{"formula": "Mg₂In₄CuSn₅", "sg": "P2/c", "xc": "ML-r2SCAN", "plasma energy [eV]": 6.1}
{"formula": "YZrV6GaSn6", "sg": "P6/mmm", "xc": "ML-r2SCAN", "plasma energy [eV]": 2.1}
{"formula": "ScCoAs", "sg": "Pnma", "xc": "ML-r2SCAN", "plasma energy [eV]": 1.6}
{"formula": "Nb₄AlGaTe₈", "sg": "Pm", "xc": "ML-r2SCAN+rVV10", "plasma energy [eV]": 1.2}
{"formula": "HfZrTiPd₄Te₄", "sg": "Pm", "xc": "ML-r2SCAN", "plasma energy [eV]": 0.7}
{"formula": "La₃Ge₅", "sg": "Pnma", "xc": "ML-r2SCAN", "plasma energy [eV]": 2.0}
{"formula": "Cs2LuRhC18", "sg": "Amm2", "xc": "ML-r2SCAN", "plasma energy [eV]": 3.7}
{"formula": "Rh₂C₅", "sg": "C2/c", "xc": "ML-r2SCAN", "plasma energy [eV]": 3.7}
{"formula": "Cs₂PdAu₂", "sg": "Immm", "xc": "ML-r2SCAN", "unscreened plasma frequency ωp from the r²SCAN functional [eV]": 3.1}
{"formula": "Sr₄IrGa₃", "sg": "Pmm2", "xc": "ML-r2SCAN", "plasma energy [eV]": 2.8}
{"formula": "Nb₄N₃Rh", "sg": "Pmmm", "xc": "ML-r2SCAN", "plasma energy [eV]": 5.2}
{"formula": "Zr4MnAu", "sg": "Cmmm", "xc": "ML-r2SCAN", "plasma energy [eV]": 3.3}
{"formula": "AlSi", "sg": "I4/mmm", "xc": "ML-r2SCAN", "plasma energy [eV]": 8.2}
{"formula": "Ba₂MoS₄", "sg": "I4/mmm", "xc": "ML-r2SCAN+rVV10", "plasma energy [eV]": 2.2}
{"formula": "Y₂Ni₂Pt", "sg": "P4/mbm", "xc": "ML-r2SCAN", "plasma energy [eV]": 3.8}
{"formula": "Sr8PtIn2", "sg": "C2/m", "xc": "ML-r2SCAN", "plasma energy [eV]": 1.7}